Neural-network predictions for materials that may not exist (not calculations):

crystal & symmetry & functional & density of states at the Fermi energy [per eV per atom] \\
\hline
tetragonal MgNi$_8$ intermetallic & No. 139 & ML-r2SCAN meta-GGA & 0.94 \\
tetragonal Mg$_2$Rh$_5$B$_2$As & No. 127 & ML-r2SCAN meta-GGA & 0.297 \\
Sc3Ti3MnP2 & P-62m & ML-r2SCAN meta-GGA & 0.78 \\
tetragonal ZnMn$_{12}$ intermetallic & No. 139 & ML-r2SCAN meta-GGA & 0.553 \\
tetragonal Mn$_4$Al$_{21}$Cr$_{12}$Co$_{21}$ intermetallic & No. 139 & ML-r2SCAN meta-GGA & 0.342 \\
monoclinic BaCaPd intermetallic & No. 14 & ML-r2SCAN meta-GGA & 0.461 \\
tetragonal LaPtAu$_2$ intermetallic & No. 123 & ML-r2SCAN meta-GGA & 0.379 \\
hexagonal yttrium nickel phosphide (YNi$_6$P$_4$) & No. 187 & ML-r2SCAN meta-GGA & 0.419 \\
Sr2Au3Hf4Al & P-4m2 & ML-r2SCAN meta-GGA & 0.667 \\
orthorhombic palladium indium sulfide (Pd$_8$In$_2$S) & No. 71 & ML-r2SCAN meta-GGA & 0.360 \\
LaGa2Sb3 & C2/m & ML-r2SCAN meta-GGA & 0.124 \\
tetragonal Ta$_4$ZnAl$_5$ intermetallic & No. 83 & ML-r2SCAN meta-GGA & 0.392 \\
monoclinic Ti$_6$Si$_5$Pd & No. 12 & ML-r2SCAN meta-GGA & 0.606 \\
tetragonal calcium indium platinum arsenide (Ca$_2$InPt$_3$As$_4$) & No. 115 & ML-r2SCAN meta-GGA & 0.280 \\
monoclinic palladium nickel boride (PdNiB) & No. 10 & ML-r2SCAN meta-GGA & 0.352 \\
rhombohedral SrPd$_4$Ni$_2$Al intermetallic & No. 166 & ML-r2SCAN meta-GGA & 0.605 \\
orthorhombic Zr$_3$Ga$_2$Ir intermetallic & No. 65 & ML-r2SCAN meta-GGA & 0.636 \\
tetragonal Ti$_4$PtMg$_3$ intermetallic & No. 123 & ML-r2SCAN meta-GGA & 0.647 \\
orthorhombic La$_2$Ni$_5$Au$_5$ intermetallic & No. 47 & ML-r2SCAN meta-GGA & 0.542 \\
orthorhombic TbPtSc intermetallic & No. 62 & ML-r2SCAN meta-GGA & 0.86 \\
rhombohedral Ca$_2$Ga$_{17}$Ag$_4$Sn$_2$ intermetallic & No. 166 & ML-r2SCAN meta-GGA & 0.334 \\
trigonal scandium rhodium carbide (Sc$_8$Rh$_5$C$_{12}$) & No. 164 & ML-r2SCAN meta-GGA & 0.216 \\
tetragonal Rh$_4$IrPt$_4$ intermetallic & No. 139 & ML-r2SCAN meta-GGA & 1.37 \\
orthorhombic yttrium lithium fluoride (YLi$_2$F$_6$) & No. 71 & ML-r2SCAN meta-GGA & 0.611 \\
tetragonal Ba$_2$IrAl$_{12}$ intermetallic & No. 123 & ML-r2SCAN meta-GGA & 0.335 \\
monoclinic hafnium gallium phosphide (HfGa$_2$P$_3$) & No. 15 & ML-r2SCAN meta-GGA & 0.243 \\
orthorhombic Mg$_8$Ir$_2$Bi$_3$ intermetallic & No. 65 & ML-r2SCAN meta-GGA & 0.324 \\
tetragonal PtRhSn intermetallic & No. 129 & ML-r2SCAN meta-GGA & 0.601 \\
tetragonal NiPtSn intermetallic & No. 129 & ML-r2SCAN meta-GGA & 0.279 \\
monoclinic Sc$_4$Sb$_2$BiSe & No. 10 & ML-r2SCAN meta-GGA & 0.309 \\
tetragonal Ti$_4$MoFe$_3$ intermetallic & No. 123 & ML-r2SCAN meta-GGA & 0.561 \\
Ti4MnRu3 & P4/mmm & ML-r2SCAN meta-GGA & 0.382 \\